## BL HfSe₃
ML-r2SCAN+rVV10 results
remark: this method failed a lab check
work of separation: 0.34 J m-2